Surrogate-model predictions

4H-SiC in P63mc, La on C's site next to Si on C's site by estimated HSE06 => binding energy (positive if they attract) (Fermi level at the valence band's top) 0.6 eV